| compound | space group | system | functional | remark | result |
|---|---|---|---|---|---|
| orthorhombic RbU3O9(010) | Cmmm, #65 | - | ML-r²SCAN+U | - | ionization potential 4.27 eV |
| RbErO2 (10-14) grown on Si (100), fit 3 | - | - | ML-r²SCAN+rVV10 with HSE06 band edges | 4f levels left out | valence band discontinuity ΔEv (positive if higher in RbErO2) -3.13 eV |
| tetragonal La3Nb9Al12Zn2Cu6Pt4 | P4mm, #99 | - | ML-r²SCAN | - | ωp 2.77 eV |
| Ca2BaWO6 | Pbca | O migration by the vacancy mechanism, charge: -2, path: the easiest | ML-HSE06 on a learned potential's paths | - | activation barrier for hopping 0.72 eV |
| Si (100) grown on YNiSb (110) | - | - | ML-r²SCAN+rVV10 with HSE06 band edges | - | valence band discontinuity ΔEv (positive if higher in Si) -0.26 eV |
| monoclinic YHfFe2Si | P2/c, #13 | - | ML-r²SCAN | - | mean linear CTE at 300 K 8.4 ppm/K |
| tetragonal BiAg2AlSe4 | I-42m, #121 | - | ML-r²SCAN+rVV10 | - | estimated VBM–CBM gap 0.71 eV |
| Nb21Ir15Pd14 | P-42m | (001) surface | ML-r²SCAN | - | specific surface energy 1.91 J/m² |
| amorphous gallium magnesium yttrium oxide (Mg/(Ga+Mg+Y) = 0.34, Y/(Ga+Mg+Y) = 0.17) | - | - | ML-r²SCAN | a learned potential made the glass | estimated Eg (with band tails) 3.47 eV |
| tetragonal Ba2Te2SnMg | P4mm, #99 | - | ML-HSE | - | estimated VBM–CBM gap 0.00 eV |
| amorphous Te-Ge-Si (34 at.% Ge and 11 at.% Si, balance Te) | - | - | ML-r²SCAN+rVV10 | a learned potential made the glass | formation energy E_f 0.06 eV/atom |
| SnZn2S3 | Imm2 | S on Zn's site | ML-r²SCAN with HSE06 band edges | further charges may be stable | ε(+1/0) − Ev 0.17 eV |